Learned estimates of DFT results for possibly hypothetical materials

With ML-DFT (r2SCAN), we obtain for AcRu2As2 in I4/mmm an interband imaginary permittivity ε″ at 1 eV of 14.7.

With ML-DFT (r2SCAN), we obtain for MnBe4B10Mo12 in P4/mbm an interband imaginary permittivity ε″ at 1 eV of 54.2.

With ML-DFT (r2SCAN), we obtain for Ti2NiAs2Ir in P-1 an interband imaginary permittivity ε″ at 1 eV of 31.3.

Calculations on Ca4LiZnGa2 in Cmcm with ML-DFT (r2SCAN) yield an interband imaginary permittivity ε″ at 1 eV of 28.5.

With ML-DFT (r2SCAN), we obtain for Mg6ZnGa2 in Immm an interband imaginary permittivity ε″ at 1 eV of 58.

With ML-DFT (r2SCAN), we obtain for Mg2InSn5 in I2_12_12_1 an interband imaginary permittivity ε″ at 1 eV of 84.

Calculations on Mg2TiMo9 in P4/mmm with ML-DFT (r2SCAN) yield an interband imaginary permittivity ε″ at 1 eV of 59.

Calculations on Hf5In4Sn in P4/mmm with ML-DFT (r2SCAN) yield an interband imaginary permittivity ε″ at 1 eV of 19.7.